Estimated by a model fitted to DFT

Calculations on the Bi(C)–O(C) pair in C [No. 227] with ML-estimated HSE06 yield a binding energy (positive if they attract) (between neutral defects) of 5.08 eV.

Calculations on Ga on N's site next to a vacancy of B in h-BN [P63/mmc] with ML-HSE06 yield a binding energy (positive if they attract) (Ga_N(+1) + v_B(0) → Ga_N–v_B(+1)) of 8.33 eV.

With surrogate HSE06, we obtain for the Be(Ca)–Mg(Ca) pair in fluorite CaF2 a binding energy (positive if they attract) (Be_Ca(+1) + Mg_Ca(0) → Be_Ca–Mg_Ca(+1)) of 0.39 eV.

Calculations on the Ta(Si)–V(Si) pair in 3C-SiC [No. 216] with ML-estimated HSE06 yield a binding energy (positive if they attract) (Ta_Si(+1) + v_Si(-1) → Ta_Si–v_Si(0)) of 1.1 eV.

Calculations on the F(As)–Mg(Al) pair in B3 AlAs with estimated HSE06 yield a binding energy (positive if they attract) (Fermi level at mid-gap) of 1.55 eV.

With surrogate HSE06, we obtain for the Sr(Zr)–C(i) pair in monoclinic ZrO2 [No. 14] a binding energy (positive if they attract) (Sr_Zr(-2) + C_i(-1) → Sr_Zr–C_i(-3)) of 0.03 eV.

Calculations on the C(O)–Li(Zn) pair in wurtzite ZnO [No. 186] with ML-predicted HSE06 yield a binding energy (positive if they attract) (C_O(+4) + Li_Zn(0) + h⁺ → C_O–Li_Zn(+5)) of 4.02 eV.

Calculations on the Al(Si)–O(N) pair in β-Si3N4 [No. 176] with ML-estimated HSE06 yield a binding energy (positive if they attract) (between neutral defects) of 4.84 eV.